Estimates, from a fitted model

# ML-estimated energy gap [eV]; ML-estimated Debye temperature Θ_D [K]; ML-estimated thermal conductivity [W m⁻¹ K⁻¹]; ML-estimated melting point [kelvin]; ML-estimated energy of formation [eV atom⁻¹]
Ge<sub>0.23</sub>W<sub>0.77</sub>S<sub>2</sub>, 1.62 269 15.0 1531 -0.73
Al<sub>2</sub>Cd<sub>0.8</sub>Hg<sub>0.2</sub>Se<sub>4</sub>, 2.77 234 1.48 1385 -0.94
Cr<sub>2</sub>FeNaO<sub>10</sub>Rb<sub>4</sub>, 1.67 279 1.45 1066 -1.95
Lu<sub>0.48</sub>Dy<sub>0.52</sub>PO<sub>4</sub>, 8.18 481 6.6 1907 -3.38
In<sub>0.39</sub>Fe<sub>0.61</sub>O<sub>6</sub>SbSr<sub>2</sub>, 2.76 450 2.65 1817 -2.45
In<sub>0.18</sub>Ga<sub>0.82</sub>P, 2.25 407 19.8 1487 -0.49
Cr<sub>2</sub>NaO<sub>8</sub>Rb<sub>3</sub>, 2.94 271 1.47 1061 -2.07
Ga<sub>3</sub>SiAg<sub>3</sub>S<sub>3.2</sub>Se<sub>4.8</sub>, 2.39 218 0.459 1084 -0.61